Magnesium on the rhodium site (MgRh) in MgRh2S4 [#227] (in the growth that favours it most) was studied in ML-r2SCAN with HSE06 band edges (remark: further charges may be stable), where its E_form (E_F at midgap) equals 0.56 eV.
Germanium on the cadmium site (GeCd) in CdGeP2 [#122] (in the growth that favours it most) was studied in ML-r2SCAN with HSE06 band edges (remark: further charges may be stable), where its E_form (E_F at midgap) equals 1.24 eV.
Within ML-r2SCAN+rVV10 with HSE06 band edges, C on P's site in Sr3AlP3 [Cmce] (in the growth that favours it most) (remark: further charges may be stable) is found to have an E_form (E_F at midgap) of 1.76 eV.
Oxygen at the selenium position (OSe) in AsIn3Se3 [#8] (in the growth that favours it most) was studied in ML-r2SCAN+rVV10 with HSE06 band edges (remark: further charges may be stable), where its E_form (E_F at midgap) equals 0.64 eV.
Within ML-r2SCAN+rVV10 with HSE06 band edges, cobalt at an interstitial site (Co_{i}) in As2OSr4 [#139] (in the growth that favours it most) (remark: further charges may be stable) is found to have an E_form (E_F at midgap) of 1.64 eV.
Boron at the silicon position (BSi) in O2Si [#9] (in the growth that favours it most) was studied in ML-r2SCAN with HSE06 band edges (remark: further charges may be stable), where its E_form (E_F at midgap) equals 0.89 eV.
Within ML-r2SCAN+rVV10 with HSE06 band edges, nitrogen at the oxygen position (N_{O}) in MoO18S3V4 [#14] (in the growth that favours it most) (remark: further charges may be stable) is found to have an E_form (E_F at midgap) of 2.55 eV.
Sulfur at the arsenic position (SAs) in AsGa [#216] (in the growth that favours it most) was studied in ML-r2SCAN with HSE06 band edges (remark: further charges may be stable), where its E_form (E_F at midgap) equals 0.56 eV.
Sulfur on the tellurium site (STe) in Ag2Al2Fr12S3Te7 [#1] (in the growth that favours it most) was studied in ML-r2SCAN+rVV10 with HSE06 band edges (remark: further charges may be stable), where its E_form (E_F at midgap) equals 0.11 eV.
Palladium at the silver position (PdAg) in Ag9GaS6 [#1] was studied in an ML model of the study of a defect (r2SCAN+rVV10, against HSE06's band edges) (remark: further charges may be stable), where its defect formation enthalpy at mid-gap E_F under the growth conditions most favourable to the defect equals 0.75 eV.
Within an ML model of the study of a defect (r2SCAN, against HSE06's band edges), the yttrium self-interstitial (Y_{i}) in CaO4Y2 [#62] (remark: further charges may be stable) is found to have a defect formation enthalpy at mid-gap E_F under the growth conditions most favourable to the defect of 1.26 eV.
Magnesium at the aluminum position (MgAl) in Al3Ca3Hf2O14Ta [#150] (in the growth that favours it most) was studied in ML-r2SCAN with HSE06 band edges (remark: further charges may be stable), where its E_form (E_F at midgap) equals 0.40 eV.
Phosphorus at the sulfur position (PS) in Pb2S6Te2 [#14] (in the growth that favours it most) was studied in ML-r2SCAN with HSE06 band edges (remark: further charges may be stable), where its E_form (E_F at midgap) equals 2.09 eV.
Within ML-r2SCAN with HSE06 band edges, holmium at the gallium position (HoGa) in AlGa2S18Sm9 [#2] (in the growth that favours it most) (remark: further charges may be stable) is found to have an E_form (E_F at midgap) of 1.26 eV.
Fluorine at the oxygen position (FO) in HILi2O [#62] (in the growth that favours it most) was studied in ML-r2SCAN with HSE06 band edges (remark: further charges may be stable), where its E_form (E_F at midgap) equals 2.86 eV.
The bismuth vacancy (VBi) in Ag8Bi8Cs9Li4Rb3 [#12] (in the growth that favours it most) was studied in ML-r2SCAN with HSE06 band edges (remark: further charges may be stable), where its E_form (E_F at midgap) equals 1.35 eV.
Within ML-r2SCAN+rVV10 with HSE06 band edges, zirconium at the mercury position (ZrHg) in HgMgTe2 [#122] (in the growth that favours it most) (remark: further charges may be stable) is found to have an E_form (E_F at midgap) of 1.54 eV.
Within ML-r2SCAN with HSE06 band edges, the sulfur vacancy (VS) in As4Fe6Hg3S12 [#146] (in the growth that favours it most) (remark: further charges may be stable) is found to have an E_form (E_F at midgap) of 1.33 eV.
Uranium at the barium position (UBa) in Ba4Nb2O9 [#176] (in the growth that favours it most) was studied in ML-r2SCAN with HSE06 band edges (remark: further charges may be stable), where its E_form (E_F at midgap) equals -0.87 eV.
Within ML-r2SCAN with HSE06 band edges, silicon on the strontium site (SiSr) in O3SiSr [#62] (in the growth that favours it most) (remark: further charges may be stable) is found to have an E_form (E_F at midgap) of 2.73 eV.
Within an ML model of the study of a defect (r2SCAN+rVV10, against HSE06's band edges), chromium at the silicon position (CrSi) in Be2Br4SiTe2 [#72] (remark: further charges may be stable) is found to have a defect formation enthalpy at mid-gap E_F under the growth conditions most favourable to the defect of 1.57 eV.
Within an ML model of the study of a defect (r2SCAN, against HSE06's band edges), magnesium at an interstitial site (Mg_{i}) in Be2CN4Si [#7] (remark: further charges may be stable) is found to have a defect formation enthalpy at mid-gap E_F under the growth conditions most favourable to the defect of 6.71 eV.
Within ML-r2SCAN+rVV10 with HSE06 band edges, S vacancy in BiAl2GaS6 [P21/m] (in the growth that favours it most) (remark: further charges may be stable) is found to have an E_form (E_F at midgap) of 1.35 eV.
Vanadium at the tungsten position in Ni2O4W [#2] (in the growth that favours it most) was studied in ML-r2SCAN with HSE06 band edges (remark: further charges may be stable), where its E_form (E_F at midgap) equals 0.29 eV.
Within ML-r2SCAN with HSE06 band edges, selenium on the fluorine site (SeF) in CuFSeSr [#129] (in the growth that favours it most) (remark: further charges may be stable) is found to have an E_form (E_F at midgap) of 2.67 eV.
Within ML-r2SCAN with HSE06 band edges, Ga on P's site in AlGeP [P3m1] (in the growth that favours it most) (remark: further charges may be stable) is found to have an E_form (E_F at midgap) of 1.39 eV.
Within ML-r2SCAN+rVV10 with HSE06 band edges, iodine at the selenium position (ISe) in Al2BiSe4 [#126] (in the growth that favours it most) (remark: further charges may be stable) is found to have an E_form (E_F at midgap) of 1.10 eV.
Carbon at the selenium position (CSe) in Ag2In2Se3Te [#5] (in the growth that favours it most) was studied in ML-r2SCAN+rVV10 with HSE06 band edges (remark: further charges may be stable), where its E_form (E_F at midgap) equals 4.38 eV.
Titanium at the gallium position (TiGa) in CdGaSb3 [#33] (in the growth that favours it most) was studied in ML-r2SCAN with HSE06 band edges (remark: further charges may be stable), where its E_form (E_F at midgap) equals 1.67 eV.
The oxygen vacancy (VO) in CaO4PbPu [#221] (in the growth that favours it most) was studied in ML-r2SCAN with HSE06 band edges (remark: further charges may be stable), where its E_form (E_F at midgap) equals 1.01 eV.
Within an ML model of the study of a defect (r2SCAN, against HSE06's band edges), interstitial H in Mg3CdGa8O16 [P-4m2] (remark: further charges may be stable) is found to have a defect formation enthalpy at mid-gap E_F under the growth conditions most favourable to the defect of 0.43 eV.